{"formula": "Ir(001) on Hf-ended HfB2(0001) (aluminium diboride structure)", "xc": "ML-r2SCAN+rVV10", "remark": "this method failed a lab check", "Young contact angle θY [°]": 21}
{"formula": "titanium nitride (001) on rhodium silicide (001)", "xc": "ML-r2SCAN+rVV10", "remark": "this method failed a lab check", "Young contact angle θY [°]": 91}
{"formula": "palladium(111) on β-silicon nitride-structured silicon nitride (10−10)", "xc": "ML-r2SCAN+rVV10", "remark": "this method failed a lab check", "Young contact angle θY [°]": 73}
{"formula": "titanium aluminide (101) on Mo-terminated trimolybdenum silicide (110)", "xc": "ML-r2SCAN+rVV10", "remark": "this method failed a lab check", "Young contact angle θY [°]": 12}
{"formula": "Cr(110) on SnO2(101) (rutile structure)", "xc": "ML-r2SCAN+rVV10", "remark": "this method failed a lab check", "Young contact angle θY [°]": 82}
{"formula": "Pt(001) on WSi2(101) (molybdenum disilicide structure)", "xc": "ML-r2SCAN+rVV10", "remark": "this method failed a lab check", "Young contact angle θY [°]": 18}
{"formula": "palladium(001) on Ta-terminated ditantalum boride (001)", "xc": "ML-r2SCAN+rVV10", "remark": "this method failed a lab check", "Young contact angle θY [°]": 0}
{"formula": "Zr(0001) on LiGaO2(100) (β-NaFeO2 structure)", "xc": "ML-r2SCAN+rVV10", "remark": "this method failed a lab check", "Young contact angle θY [°]": 49}
{"formula": "scandium trialuminide (111) on Nb-terminated Nb2AlC(0001)", "xc": "ML-r2SCAN+rVV10", "remark": "this method failed a lab check", "Young contact angle θY [°]": 0}
{"formula": "bismuth(0001) on PtCoO2(11−20)", "xc": "ML-r2SCAN+rVV10", "remark": "this method failed a lab check", "Young contact angle θY [°]": 1}
{"formula": "vanadium(110) on hafnium silicate (101)", "xc": "ML-r2SCAN+rVV10", "remark": "this method failed a lab check", "Young contact angle θY [°]": 107}
{"formula": "Pt3Sn(111) on scandium disilicate (110)", "xc": "ML-r2SCAN+rVV10", "remark": "this method failed a lab check", "Young contact angle θY [°]": 126}
{"formula": "tin(100) on molybdenum monocarbide (10−10)", "xc": "ML-r2SCAN+rVV10", "remark": "this method failed a lab check", "Young contact angle θY [°]": 0}
{"formula": "In(101) on ZrSi2(001) (C49 structure)", "xc": "ML-r2SCAN+rVV10", "remark": "this method failed a lab check", "Young contact angle θY [°]": 0}
{"formula": "Mg(0001) on WSi2(110) (molybdenum disilicide structure)", "xc": "ML-r2SCAN+rVV10", "remark": "this method failed a lab check", "Young contact angle θY [°]": 0}
{"formula": "osmium(0001) on rutile-structured silica(100)", "xc": "ML-r2SCAN+rVV10", "remark": "this method failed a lab check", "Young contact angle θY [°]": 152}